* LaMgPt2Al [I-4m2]: ML-DFT-r2SCAN real part of the dielectric constant at a wavelength of 633 nm -7.6
* Ra2Sc2Sn2O [Pbam]: ML-DFT-r2SCAN real part of the dielectric constant at a wavelength of 633 nm 7.4
* Sc2Ge5Al [Pca2_1]: ML-DFT-r2SCAN real part of the dielectric constant at a wavelength of 633 nm -7.9
* Ni3SiB2 [C2/m]: ML-DFT-r2SCAN real part of the dielectric constant at a wavelength of 633 nm 1.3